formula  symmetry  method  mean longitudinal polar phonon [meV]
Cr<sub>2</sub>MgO<sub>6</sub>Sn  P2<sub>1</sub>/m, No. 11  ML-r2SCAN  65.0